Neural-network predictions for possibly hypothetical materials (not first-principles results)

crystal, method, remark, n-type barrier height [eV]
I4/mcm W2B(001) on P-421m AgYTe2(001), ML-r2SCAN+rVV10 with HSE06 band edges, this method failed a lab check, 0.38
YGa₂(101̄1) on a SnF₃(111) substrate, ML-r2SCAN+rVV10 with HSE06 band edges, this method failed a lab check, 0.89
Ta₂Te₃(201̄) on a Li₂O(111) substrate, ML-r2SCAN+rVV10 with HSE06 band edges, this method failed a lab check, 5.45
Fd-3m YPt2(111) on Pmc21 ScAlN2(010) [wurtzite (10-10)], ML-r2SCAN+rVV10 with HSE06 band edges, this method failed a lab check, 2.11
TiSi₂(010) (Cmcm) on a SnF₃(110) substrate, ML-r2SCAN+rVV10 with HSE06 band edges, this method failed a lab check, 1.21
ScPd₃(110) on a CsGeI₃(112̄0) substrate, ML-r2SCAN+rVV10 with HSE06 band edges, this method failed a lab check, 0.88
Pm-3m PrB6(111) on F-43m InP(111)B, ML-r2SCAN+rVV10 with HSE06 band edges, this method failed a lab check; 4f levels left out, 0.39
C2/m CuAl(001) on P63/mmc WSe2(0001), ML-r2SCAN+rVV10 with HSE06 band edges, this method failed a lab check, 0.48
"CuAl₂(110) on an Ag₃PS₄(100) substrate, fit 2", ML-r2SCAN+rVV10 with HSE06 band edges, this method failed a lab check, 0.90
hexagonal Co(101̄1) on a ZnPtF₆(011̄2) substrate, ML-r2SCAN+rVV10 with HSE06 band edges, this method failed a lab check, 1.27
C2/m CoGe(100) on P-1 CaGe2O5(100), ML-r2SCAN+rVV10 with HSE06 band edges, this method failed a lab check, 0.98
Zn(0001) on a CaTiO₃(001) substrate, ML-r2SCAN+rVV10 with HSE06 band edges, this method failed a lab check, 0.26
"Fm-3m Pd(111) on Fd-3m C(100), fit 2", ML-r2SCAN+rVV10 with HSE06 band edges, this method failed a lab check, 4.27
ThTe(110) on a RbGeI₃(100) substrate, ML-r2SCAN+rVV10 with HSE06 band edges, this method failed a lab check, 0.37
NbAs(101) on a CdCl₂(0001) substrate, ML-r2SCAN+rVV10 with HSE06 band edges, this method failed a lab check, 0.44
MoP(101̄1) on a MgTe₂(100) substrate, ML-r2SCAN+rVV10 with HSE06 band edges, this method failed a lab check, 1.03